Estimates for ideal, clean interfaces

* hexagonal Hf<sub>5</sub>Si<sub>3</sub> (10-10)/orthorhombic YSi (010): surrogate r2SCAN+rVV10 work of separation 2.37 J/m^2
* cubic SrO (100)/double perovskite Ca<sub>3</sub>WO<sub>6</sub> (001): surrogate r2SCAN+rVV10 work of separation 0.89 J/m^2
* orthorhombic LaRh (010)/rhombohedral LaAlO<sub>3</sub> (01-12): surrogate r2SCAN+rVV10 (remark: this method failed a lab check: work of separation) work of separation 1.38 J/m^2
* tetragonal BaSrTi<sub>2</sub>O<sub>6</sub> (110) [perovskite (100)]/cubic FeS<sub>2</sub> (100): surrogate r2SCAN+rVV10 work of separation 0.8 J/m^2
* face-centered cubic Au (111)/orthorhombic FeP<sub>2</sub> (001): surrogate r2SCAN+rVV10 (remark: this method failed a lab check: work of separation) work of separation 2.17 J/m^2
* monoclinic ZrS<sub>3</sub> (001)/orthorhombic ScAlO<sub>3</sub> (001): surrogate r2SCAN+rVV10 work of separation 0.4 J/m^2
* bct In (110)/orthorhombic YCuS<sub>2</sub> (100): surrogate r2SCAN+rVV10 (remark: this method failed a lab check: work of separation) work of separation 0.57 J/m^2
* I-42m Cu2ZnGeSe4(001) on Fd-3m ZnAl2O4(100): surrogate r2SCAN+rVV10 work of separation 1.24 J/m^2
* ε-Ni<sub>3</sub>N (10-11)/orthorhombic FeAl<sub>6</sub> (100): surrogate r2SCAN+rVV10 work of separation 4.44 J/m^2
* cubic SrSe (100)/cubic ScNiSb (100): surrogate r2SCAN+rVV10 work of separation 1.41 J/m^2
* hexagonal YSi<sub>2</sub> (10-11)/cubic ZrIr<sub>3</sub> (111): surrogate r2SCAN+rVV10 work of separation 3.73 J/m^2
* tetragonal Rb<sub>2</sub>CaH<sub>4</sub> (001)/tetragonal Ag<sub>2</sub>BaGeS<sub>4</sub> (001): surrogate r2SCAN+rVV10 work of separation 0.36 J/m^2
* monoclinic Nb<sub>6</sub>C<sub>5</sub> (110)/tetragonal Ti<sub>5</sub>Se<sub>4</sub> (110): surrogate r2SCAN+rVV10 work of separation 2.01 J/m^2
* cubic ScNiBi (110)/cuprite Cu<sub>2</sub>O (110): surrogate r2SCAN+rVV10 work of separation 2.27 J/m^2
* cubic ScAs (100)/TiAl3-type NbGa<sub>3</sub> (001): surrogate r2SCAN+rVV10 work of separation 2.23 J/m^2
* B1 LiF (100)/defect chalcopyrite ZnIn<sub>2</sub>Se<sub>4</sub> (100): surrogate r2SCAN+rVV10 work of separation 0.13 J/m^2
* I41/a ZrGeO4(001) on R3m InSe(0001): surrogate r2SCAN+rVV10 work of separation 0.34 J/m^2
* pyrochlore Bi<sub>2</sub>Ir<sub>2</sub>O<sub>7</sub> (100)/α-Co<sub>2</sub>Si (100): surrogate r2SCAN+rVV10 work of separation 2.87 J/m^2
* tetragonal BaNb<sub>7</sub>O<sub>9</sub> (001)/cubic BAs (100): surrogate r2SCAN+rVV10 (remark: this method failed a lab check: work of separation) work of separation 1.35 J/m^2
* Fd-3m Ca2Ta2O7(100) on Fm-3m NaF(100): surrogate r2SCAN+rVV10 work of separation 0.35 J/m^2
* Cmcm LaRh(010) on R-3m PdCoO2(01-12): surrogate r2SCAN+rVV10 work of separation 2.43 J/m^2
* tetragonal HfH<sub>2</sub> (112)/body-centered cubic Li (111): surrogate r2SCAN+rVV10 work of separation 1.56 J/m^2
* orthorhombic YCuS<sub>2</sub> (100)/cubic BaZrO<sub>3</sub> (100): surrogate r2SCAN+rVV10 work of separation 0.86 J/m^2
* AlB2-type YbSi<sub>2</sub> (10-11)/B3 BeTe (110): surrogate r2SCAN+rVV10 (remark: this method failed a lab check: work of separation) work of separation 1 J/m^2